* LiHf2TlSn [C2/m]: ML-r2SCAN predicted band-gap energy 0.0 eV